## a-AsS4
ML-r2SCAN+rVV10 results
remark: a learned potential made the glass
Young's modulus: 11 GPa

## Fe-P-B-Co metallic glass (4 at.% P, 3 at.% B and 3 at.% Co, balance Fe)
ML-r²SCAN results
remark: a learned potential made the glass; the modulus is about 15% above a fully relaxed glass's
Young's modulus: 147 GPa

## Fe-B-Ti-Hf metallic glass (19 at.% B, 7 at.% Ti and 5 at.% Hf, balance Fe)
ML-r²SCAN results
remark: a learned potential made the glass; the modulus is about 15% above a fully relaxed glass's
Young's modulus: 160 GPa

## amorphous Zn64Co18W18 oxide
ML-r2SCAN+rVV10 results
remark: a learned potential made the glass
Young's modulus: 72 GPa

## a-Al-P-O (cation ratio Al:P = 65:35)
ML-r2SCAN+rVV10 results
remark: a learned potential made the glass
Young's modulus: 95 GPa

## a-P13.3Zr11.2Al10.5O52N13
ML-r2SCAN+rVV10 results
remark: a learned potential made the glass
Young's modulus: 113 GPa

## a-Sn-W-Ga-O (cation ratio Sn:W:Ga = 76:14:10)
ML-r2SCAN+rVV10 results
remark: a learned potential made the glass
Young's modulus: 112 GPa

## a-Te-Ge-Se (35 at.% Ge and 22 at.% Se, balance Te)
ML-r2SCAN+rVV10 results
remark: a learned potential made the glass
Young's modulus: 21 GPa